Predictions of a model fitted to DFT for materials that may not exist (not calculations)

Calculations on ML WSi2N4 in contact with In(001) with ML-r2SCAN+rVV10 yield an unrelaxed work of adhesion of 0.3 J/m^2.
With ML-r2SCAN+rVV10, we obtain for ML ZrNCl in contact with Ir(100) an unrelaxed work of adhesion of 0.4 J/m^2.
Calculations on ML PtSe2 in contact with HfSiS with ML-r2SCAN+rVV10 yield an unrelaxed work of adhesion of 0.3 J/m^2.
Calculations on ML PtTe2 in contact with AuAl2(111) with ML-r2SCAN+rVV10 yield an unrelaxed work of adhesion of 0.9 J/m^2.
With ML-r2SCAN+rVV10, we obtain for ML ZrNCl in contact with Ir(111) an unrelaxed work of adhesion of 0.4 J/m^2.
With ML-r2SCAN+rVV10, we obtain for ML PtSe2 in contact with Sn(101) an unrelaxed work of adhesion of 0.5 J/m^2.
Calculations on ML ZrS3 in contact with graphite with ML-r2SCAN+rVV10 yield an unrelaxed work of adhesion of 0.3 J/m^2.
With ML-r2SCAN+rVV10, we obtain for ML Sb2Te3 in contact with TaC(100) an unrelaxed work of adhesion of 0.7 J/m^2.
Calculations on ML ZrSe2 in contact with 1T-TaSe2 with ML-r2SCAN+rVV10 yield an unrelaxed work of adhesion of 0.3 J/m^2.
Calculations on ML MoSe2 in contact with CoSi2(110) with ML-r2SCAN+rVV10 yield an unrelaxed work of adhesion of 0.7 J/m^2.
With ML-r2SCAN+rVV10, we obtain for ML ZrS2 in contact with Y(10-10) an unrelaxed work of adhesion of 3.1 J/m^2.
With ML-r2SCAN+rVV10, we obtain for ML PbI2 in contact with PtTe an unrelaxed work of adhesion of 0.2 J/m^2.
With ML-r2SCAN+rVV10, we obtain for monolayer SnSe2 on Ga(010) an unrelaxed work of adhesion of 4.6 J/m^2.
With ML-r2SCAN+rVV10, we obtain for ML SnO in contact with Cu3Au(111) an unrelaxed work of adhesion of 1.2 J/m^2.
Calculations on ML InSe in contact with Pt(100) with ML-r2SCAN+rVV10 yield an unrelaxed work of adhesion of 1.4 J/m^2.
With ML-r2SCAN+rVV10, we obtain for monolayer WSSe (S side down) on Hf(0001) an unrelaxed work of adhesion of 2.7 J/m^2.
With ML-r2SCAN+rVV10, we obtain for monolayer SnSe2 on Ca2N an unrelaxed work of adhesion of 2.7 J/m^2.
Calculations on ML Sb2Te3 in contact with AuAl2(111) with ML-r2SCAN+rVV10 yield an unrelaxed work of adhesion of 0.8 J/m^2.
Calculations on ML antimonene in contact with Pd(110) with ML-r2SCAN+rVV10 yield an unrelaxed work of adhesion of 3.1 J/m^2.
With ML-r2SCAN+rVV10, we obtain for monolayer MoS2 on Cu3Au(111) an unrelaxed work of adhesion of 0.8 J/m^2.
With ML-r2SCAN+rVV10, we obtain for monolayer BiOI on RhTe2 an unrelaxed work of adhesion of 0.2 J/m^2.
Calculations on ML PtTe2 in contact with Rh(100) with ML-r2SCAN+rVV10 yield an unrelaxed work of adhesion of 2.2 J/m^2.
With ML-r2SCAN+rVV10, we obtain for ML TiS3 in contact with ZrC(100) an unrelaxed work of adhesion of 0.7 J/m^2.
Calculations on ML PdS2 in contact with Zn(0001) with ML-r2SCAN+rVV10 yield an unrelaxed work of adhesion of 0.5 J/m^2.